Values estimated by a neural network (not calculations):

Compound, Theory, Remark, Work of separation [J m-2]
P63/mmc Ti2InN(0001) on P2/c ScNbO4(010), ML-r²SCAN+rVV10, this method failed a lab check, 2.71
orthorhombic Ag2SiO3(001)/cubic Rb2S(110), ML-r²SCAN+rVV10, this method failed a lab check, 1.26
rhombohedral Ga3PO7(11-20)/cubic PdGa(110), ML-r²SCAN+rVV10, this method failed a lab check, 1.94
hexagonal TaS2(0001)/cubic RbI(100), ML-r²SCAN+rVV10, this method failed a lab check, 0.24
rhombohedral ZnTiO3(0001)/orthorhombic GdAlO3(100), ML-r²SCAN+rVV10, this method failed a lab check, 1.56
tetragonal RuO2(101)/cubic LaSn3(100), ML-r²SCAN+rVV10, this method failed a lab check, 2.44
I4/mcm CuAl2(211) on Pnma Bi2S3(100), ML-r²SCAN+rVV10, this method failed a lab check, 0.86
tetragonal CoF2(100)/tetragonal CaZnF4(101), ML-r²SCAN+rVV10, this method failed a lab check, 1.03